A fitted model's guesses:

yttrium iron cobalt nitride (Y$_5$Fe$_2$Co$_3$N$_5$) (space group R$\bar{3}$)
functional: ML-r2SCAN
compression modulus: 144 GPa